Approximate values from a learned model for possibly hypothetical materials (not simulated directly):

Crystal	Method	Result
BiOI (001)/monoclinic Ga2O3 (100) heterojunction	ML-r2SCAN+rVV10 with HSE06 band edges	band offset VBM(BiOI) − VBM(Ga2O3) 1.0 eV
P-421m AgYTe2(001) on I4/mmm Sr4As2O(001)	ML-r2SCAN+rVV10 with HSE06 band edges	band offset VBM(AgYTe2) − VBM(Sr4As2O) -0.1 eV
KBrO3 (11-20)/ZnAl2Te4 (001) heterojunction, fit 3	ML-r2SCAN+rVV10 with HSE06 band edges	band offset VBM(KBrO3) − VBM(ZnAl2Te4) -3.1 eV
GaS (0001)/Rb2PaF7 (001) heterojunction	ML-r2SCAN+rVV10 with HSE06 band edges	band offset VBM(GaS) − VBM(Rb2PaF7) 3.5 eV
InGaP2 (112) [zincblende (110)]/PtS (101) heterojunction	ML-r2SCAN+rVV10 with HSE06 band edges	band offset VBM(InGaP2) − VBM(PtS) 0.1 eV
P-62m SrP(10-10) on P-3m1 SnSe2(0001)	ML-r2SCAN+rVV10 with HSE06 band edges	band offset VBM(SrP) − VBM(SnSe2) 0.7 eV
P-3m1 MgBr2(0001) on Cmcm CaSO4(001)	ML-r2SCAN+rVV10 with HSE06 band edges	band offset VBM(MgBr2) − VBM(CaSO4) 0.5 eV
Ge2Sb2Te5 (0001)/BAsO4 (100) heterojunction	ML-r2SCAN+rVV10 with HSE06 band edges	band offset VBM(Ge2Sb2Te5) − VBM(BAsO4) 6.1 eV